Estimates, from a fitted model

ML-estimated band gap [electronvolts]:
RbCaAsO4: 5.41
AlAs0.05Sb0.95: 1.62
SrCl0.75F2.25: 4.63
CsTa3(AuO3)4: 2.18
BaF1.9Br0.1: 9.28
BaAgAsS3: 2.27
P4Ag1.9Li0.1O11: 4.89
tetragonal Zn0.1Mn0.9Ga2O4 (I-4, tetragonal): 3.58
KNdO2: 5.07
Ba2GdTaO6: 4.61
Li1.9Cu0.1In2SnSe6: 1.86
Hg2I5AuO15: 2.75
RbBi0.03Sb0.97Br4: 2.58
Na2CdSn0.95Ge0.05S4: 2.55
Zn0.4Cd2.6P2: 0.79
Ag4As3Se4 (P-1): 1.07
CoIn5Te8: 0.73
KSb3F10: 5.15
monoclinic Ca2EuSbO6 (P2_1/c, monoclinic): 2.96
EuGdAgS3: 1.96
Sm2HgSe4 (Fd-3m): 1.25
Ca6V6MoS23: 1.55
NaSc4V3S2O18: 2.71
Rb2AgMnCl6: 1.88
ScSiTe3: 0.86
MoPb4Sn3O13: 3.28
LaAlSeO6: 5.16
Gd3TeO6Cl3: 3.75
BaAuIO2: 2.71
K2Al2SeS3: 3.81
LiNb0.2Ta0.8O3: 4.17
Pb3YRhO6: 1.72